| crystal | symmetry | system | method | remark | result |
|---|---|---|---|---|---|
| Y | P6_3/mmc | dilute Ge solute | ML-DFT (r2SCAN) | - | solution energy relative to the elemental solute -1.4 eV |
| PbBi4S7 | C2/m | (20-1) slab | ML-DFT (r2SCAN) | - | surface energy 0.2 J/m² |
| Sr3MoSb5 | P63/mcm | Sr and Mo on each other's sites, charge: 0 | ML-r2SCAN+rVV10 | - | site-exchange energy for two neighboring atoms 2.9 eV |
| a-SiO2/(C,V)O_x/a-HfO2 (C:V = 75:25 in the interlayer) | - | - | ML-DFT (r2SCAN) | a learned potential made the glass; this method failed a lab check; the HfO2 is largely crystalline | threshold voltage shift -0.45 V |
| KGd(CO3)2 | Pmc2_1 | - | ML-hybrid DFT (HSE06) | - | predicted energy band gap 6.4 eV |
| TaN(10-10) [P-62m]/Ru7B3(0001) interface | - | - | ML-r2SCAN+rVV10 | this method failed a lab check | work of separation per unit area 4.8 J/m² |
| Sn3O | R-3c | (10-10) slab | ML-DFT (r2SCAN) | - | work function Φ 4.2 eV |
| V3NiP2 | Pmn2_1 | (101) slab | ML-DFT (r2SCAN) | - | work function Φ 4.2 eV |
| K3Sr2Nd3Mn9W3O26 | Cc | (010) slab, from the bulk band edges | ML-hybrid DFT (HSE06) | 4f levels left out | VBM depth below vacuum 4.5 eV |
| Cs2K2TeO5 | P4_2/mnm | - | ML-hybrid DFT (HSE06) | - | predicted energy band gap 3.7 eV |
| La2PGe | Ibca | - | ML-hybrid DFT (HSE06) | - | predicted energy band gap 0.0 eV |
| In0.5625Ga0.4375As0.875P0.125/Zn0.375Cd0.1875Mg0.4375S0.375Se0.625 on InP(001) | - | - | ML-HSE06 + spin-orbit coupling | this method failed a lab check | conduction band offset of Zn0.375Cd0.1875Mg0.4375S0.375Se0.625 with respect to In0.5625Ga0.4375As0.875P0.125 0.6 eV |
| Er3SeS2F3 | P6_3 | - | ML-DFT (r2SCAN) | - | effective mass of a hole (m*_h) 0.9 mₑ |
| Cs2S5O16 | P21 | - | ML-r2SCAN0 | - | formation energy from the elements -1.5 eV atom⁻¹ |
| B6O | R-3m | F on O's site | ML-r2SCAN with HSE06 band edges | further charges may be stable | charge-state transition level (+/0) referenced to the VBM 2.5 eV |
| Al0.81Y0.15Si0.04O1.52 glass | - | - | ML-DFT (r2SCAN) | a learned potential made the glass | DC dielectric constant 10 |
| CrNi3As4 | Pm | - | ML-hybrid DFT (HSE06) | - | predicted energy band gap 0.0 eV |
| SnZn3Se4 | Pmn2_1 | Sn and Zn on each other's sites, charge: 0 | ML-r2SCAN+rVV10 | - | site-exchange energy for two neighboring atoms 1.0 eV |
| Rb2BaOsO6 | R-3 | - | ML-DFT (r2SCAN) | - | electron effective mass m* 1.0 mₑ |
| a-SiO2/(Ac,Te)O_x/a-HfO2 (Ac:Te = 50:50 in the interlayer) | - | - | ML-DFT (r2SCAN) | a learned potential made the glass; this method failed a lab check; the HfO2 is largely crystalline | threshold voltage shift -0.66 V |
| Sc3HfCN4 | Cmmm | (150) slab | an ML model of the study of adsorption in HSE06+D4 (starting from r2SCAN's structures) | - | sulfur adsorption energy E_ads at the HSE06-D4 level -1.7 eV |
| TaSn2 | P6/mmm | (10-11) slab | ML-RPBE | - | NH2 adsorption energy (RPBE) -0.5 eV |
| Ni3Sn4(001)/Ge(110) interface | - | - | ML-r2SCAN+rVV10 | this method failed a lab check | work of separation per unit area 1.7 J/m² |
| amorphous Zn25Sb23Se34In18 | - | - | ML-r2SCAN+rVV10 | a learned potential made the glass | mass density ρ_m 5.7 g/cc |